Values estimated by a neural network for known or invented materials (not simulated directly)

Calculations on ScCu5Sb [#123] with ML-r²SCAN yield a resistivity times mean free path of 14.0 ×10⁻¹⁶ Ω m².

Calculations on Cs4Pd2Ga [#122] with ML-r²SCAN yield a resistivity times mean free path of 67 ×10⁻¹⁶ Ω m².

Calculations on La2Zr10Fe4CuAu [#123] with ML-r²SCAN yield a resistivity times mean free path of 18.8 ×10⁻¹⁶ Ω m².

With ML-r²SCAN, we obtain for Ni2Cu3 [#10] a resistivity times mean free path of 8.7 ×10⁻¹⁶ Ω m².